Surrogate-model predictions

| Crystal | Case | Theory | Migration barrier [eV] |
|---|---|---|---|
| 3C-SiC | diffusing O interstitials carrying total charge +2 | ML-predicted r2SCAN | 3.39 |